# Output of a DFT surrogate (not calculations)

[ML-r2SCAN+rVV10] P6₃mc CdSe(0001)A/P6₃/mmc BN(0001) stack (remark: this method failed a lab check): work of interfacial separation = 0.28 J/m²
[ML-HSE06] BaPa₂O₆ (0 1 1) [P2₁2₁2₁], from the bulk band edges: valence band maximum below the vacuum level = 6.38 eV
[ML-r2SCAN+rVV10] CaCdZn₂Se₄ [I4̄2m]: predicted Eg = 1.85 eV
[ML-r2SCAN] solid solution of selenium in iridium at a temperature of 450 K: intergranular segregation free energy = -1.46 eV
[ML-r2SCAN+rVV10] VSnTaO₆ [P2/c]: predicted Eg = 0.77 eV
[ML-r2SCAN+rVV10] C6F8CoO4 [C2/c], neutral Co vacancy, Co-rich: defect formation energy = 4.15 eV
[ML-HSE06] BaHgCa₂Se₄ (1 0 0) [P2/m], from the bulk band edges: valence band maximum below the vacuum level = 5.20 eV
[ML-r2SCAN] RbFe3Te3 [P21/m]: predicted Eg = 0.00 eV